Surrogate-model predictions for real and hypothetical materials

Formula; Symmetry; Method; Lowest principal unscreened plasma frequency [eV]
triclinic TaNb3Os; P-1; ML-DFT (r2SCAN); 4.96